NbMgPt2 in P4/mmm by ML-DFT (r2SCAN) -> R_min at the reflectivity dip 48.9 %
Ir2CuAl4 in Cmm2 by ML-DFT (r2SCAN) -> ħω of the lowest plasmon 20.1 eV
AgReF6 in R-3 by ML-DFT (r2SCAN) -> saturation magnetisation μ_0M_s 0.199 T
Ca5Co in C2/m by ML-DFT (r2SCAN) -> electrical resistivity times electron mean free path (ρ·λ) for transport along the best axis 26.6 ×10⁻¹⁶ Ω m²
Mg3WO6 in Amm2 by ML-r²SCAN shifted to the HSE06 gap -> lowest photon energy with direct absorption coefficient α_dir ≥ 10 μm⁻¹ 4.93 eV
PaBTe in I4/mmm by ML-DFT (r2SCAN) -> modulus of elasticity 94 GPa
Cu2RhSn3S in P3m1 by ML-r²SCAN+rVV10 -> energy of the lowest non-ferromagnetic order relative to the ferromagnetic state -1 meV per magnetic atom
Sr2MgAs2 in Ibam, at 300 K by ML-r²SCAN+rVV10 -> phonon frequency at which cumulative κ_lat reaches 90% of the total 135 cm⁻¹